Machine-learning estimates, not calculations

formula & theory & remark & result \\
\hline
C2/m Ni3Sn4(100) on Fm-3m HoAs(100) & ML-predicted r2SCAN+rVV10 & - & work of separation per unit area 1.81 J m⁻² \\
P6/mmm NdGa2(0001) on Pm-3m NiAl(110) & ML-predicted r2SCAN+rVV10 & - & work of separation per unit area 2.72 J m⁻² \\
P-3m1 TiSe2(0001) on P42/mnm MgF2(100) & ML-predicted r2SCAN+rVV10 & this method failed a lab check: work of separation & work of separation per unit area 0.21 J m⁻² \\
Rh$_2$S$_3$(001) (Pbcn)/Mg$_2$Sn(110) (Fm$\bar{3}$m) junction & ML-predicted r2SCAN+rVV10 & - & work of separation per unit area 1.82 J m⁻² \\
YAg(110) (Pm$\bar{3}$m)/RuIn$_3$(101) (P4$_2$/mnm) junction & ML-predicted r2SCAN+rVV10 & this method failed a lab check: work of separation & work of separation per unit area 2.28 J m⁻² \\
Co$_2$FeAl(111) (Fm$\bar{3}$m)/PrMg(111) (Pm$\bar{3}$m) junction & ML-predicted r2SCAN+rVV10 & - & work of separation per unit area 3.22 J m⁻² \\
interface between Sc(0001) and anti-CdI2-structured Nb$_2$C(01$\bar{1}$1) & ML-predicted r2SCAN+rVV10 & this method has passed no lab check, and failed one on pairs that react & interface separation energy 3.49 J m⁻² \\
Pd$_3$S(110) (Cmcm)/Pt$_5$Se$_4$(001) (P2$_1$/c) junction & ML-predicted r2SCAN+rVV10 & - & work of separation per unit area 1.99 J m⁻² \\
SrSn(001) (Cmcm)/Pt(111) (Fm$\bar{3}$m) junction & ML-predicted r2SCAN+rVV10 & - & work of separation per unit area 2.7 J m⁻² \\
ZrB$_{12}$(100) (Fm$\bar{3}$m)/ZrW$_2$(110) (Fd$\bar{3}$m) junction & ML-predicted r2SCAN+rVV10 & - & work of separation per unit area 5.62 J m⁻² \\
MoO$_3$(100) (Pnma)/CaCN$_2$(01$\bar{1}$2) (R$\bar{3}$m) junction & ML-predicted r2SCAN+rVV10 & - & work of separation per unit area 0.49 J m⁻² \\
CrB$_4$(001) (Pnnm)/InSe(0001) (P6$_3$/mmc) junction & ML-predicted r2SCAN+rVV10 & this method failed a lab check: work of separation & work of separation per unit area 0.85 J m⁻² \\
Fm-3m MgO(100) on P42/mnm CoF2(110) & ML-predicted r2SCAN+rVV10 & - & work of separation per unit area 0.96 J m⁻² \\
Cr$_2$AlC(0001) (P6$_3$/mmc)/TbHg(100) (Pm$\bar{3}$m) junction & ML-predicted r2SCAN+rVV10 & - & work of separation per unit area 3.62 J m⁻² \\
ZnTe(111)A (F$\bar{4}$3m)/KSmS$_2$(0001) (R$\bar{3}$m) junction & ML-predicted r2SCAN+rVV10 & - & work of separation per unit area 0.29 J m⁻² \\
Ti$_3$AlC(100) (Pm$\bar{3}$m)/Li$_2$CeP$_2$(0001) (P$\bar{3}$m1) junction & ML-predicted r2SCAN+rVV10 & this method failed a lab check: work of separation & work of separation per unit area 1.44 J m⁻² \\
WC(10$\bar{1}$0) (P$\bar{6}$m2)/InP(100) (F$\bar{4}$3m) junction & ML-predicted r2SCAN+rVV10 & this method failed a lab check: work of separation & work of separation per unit area 2.51 J m⁻² \\
Im-3m V(110) on Imma BaPbO3(121) & ML-predicted r2SCAN+rVV10 & this method failed a lab check: work of separation & work of separation per unit area 5.29 J m⁻² \\
LaCu$_2$(0001) (P6/mmm)/B$_{13}$C$_2$(0001) (R$\bar{3}$m) junction & ML-predicted r2SCAN+rVV10 & - & work of separation per unit area 3.23 J m⁻² \\
R-3m PtCoO2(01-12) on I-42d AgInS2(101) & ML-predicted r2SCAN+rVV10 & this method failed a lab check: work of separation & work of separation per unit area 1.32 J m⁻² \\
Rh(110) (Fm$\bar{3}$m)/MoSe$_2$(0001) (P6$_3$/mmc) junction & ML-predicted r2SCAN+rVV10 & this method failed a lab check: work of separation & work of separation per unit area 1.48 J m⁻² \\
P4/nmm PrOCl(001) on F-43m ZnS(110) & ML-predicted r2SCAN+rVV10 & - & work of separation per unit area 0.24 J m⁻² \\
Zr$_5$Ge$_3$(10$\bar{1}$0) (P6$_3$/mcm)/ScTaO$_4$(010) (P2/c) junction & ML-predicted r2SCAN+rVV10 & this method failed a lab check: work of separation & work of separation per unit area 1.82 J m⁻² \\
ScPt$_3$(100) (Pm$\bar{3}$m)/AgCl(100) (Fm$\bar{3}$m) junction & ML-predicted r2SCAN+rVV10 & this method failed a lab check: work of separation & work of separation per unit area 1.83 J m⁻² \\